Estimates from a network trained on simulations (not simulated directly)

ML-r2SCAN+rVV10 predicts that a-ZrYAlOxNy (Zr:Y:Al = 54:25:21, O:N = 55:45) (remark: a learned potential made the glass) has a ΔE_form of -2.68 eV atom⁻¹.

ML-r2SCAN+rVV10 gives Rh(111) deposited on TaN(11−20) (ε-TaN type) (remark: this method failed a lab check) an interfacial work of separation of 3.01 J m⁻².